Machine-learning estimates for materials that may not exist (not first-principles results)

| Compound | Symmetry | Theory | Static dielectric constant |
|---|---|---|---|
| orthorhombic rubidium zinc phosphate (RbZnPO4) | Pnma, No. 62 | ML-r²SCAN | 6.41 |
| triclinic Cd4Ta6LiP3O27 | P-1, No. 2 | ML-r²SCAN | 23.4 |
| rhombohedral Ga3AsS3 | R3m, No. 160 | ML-HSEsol | 9.8 |
| orthorhombic Zn2CaO3 | Immm, No. 71 | ML-HSE | 24.7 |
| triclinic VAgP2Se6 | P1, No. 1 | ML-r2SCAN+rVV10 and HSE06 | 11.8 |
| MnNbAl2VO9 | P-1 | ML-r2SCAN+U, with HSE06's ε∞ | 17.4 |
| orthorhombic CuBS2 | Pna2_1, No. 33 | ML-r2SCAN and r2SCAN+rVV10 | 8.6 |
| hexagonal Ni3ZnMgO8 | P6_3mc, No. 186 | ML-r2SCAN+U+rVV10 and HSE06 | 11.1 |
| tetragonal IrLiRb2F6 | I4_1/amd, No. 141 | ML-r²SCAN | 6.50 |
| cubic Ga6Sr4O12S | I-43m, No. 217 | ML-r²SCAN | 9.3 |
| orthorhombic ZnBa2SbP | Pmmn, No. 59 | ML-r2SCAN and r2SCAN+rVV10 | 19.2 |
| δ-ATH | - | ML-r²SCAN | 6.9 |
| rhombohedral HfBi12O20 | R3, No. 146 | ML-r2SCANh | 42.8 |
| K4Np2Cu2Si2SeO6 | P21 | ML-r²SCAN | 11.9 |
| monoclinic BaNiMo2O8 | C2/m, No. 12 | ML-r²SCAN | 9.2 |
| orthorhombic C26H30O19 | Fdd2, No. 43 | ML-r²SCAN | 4.14 |
| orthorhombic C7H3N3O4 | Pbcn, No. 60 | ML-r2SCAN+U | 4.41 |
| orthorhombic In4Ba5Te4Se7 | Imm2, No. 44 | ML-r2SCAN and r2SCAN+rVV10 | 12.5 |
| monoclinic ordered Cs0.5Rb0.5CrClO3 | P2_1/c, No. 14 | ML-r2SCAN, with HSE06's ε∞ | 5.67 |
| LiGe3AsTe5 | Cm | ML-r²SCAN | 99 |
| HfW2O8 | P213 | ML-r2SCANh | 9.8 |
| monoclinic ordered Hf0.5Ti0.5O2 | P2/c, No. 13 | ML-r2SCANh | 29.3 |
| triclinic Ti18Mn3BaO38 | P-1, No. 2 | ML-r2SCAN+U and HSE06 | 28.4 |
| monoclinic Bi2GdLi3O6 | P2_1/c, No. 14 | ML-r2SCAN+U and HSE06 | 16.1 |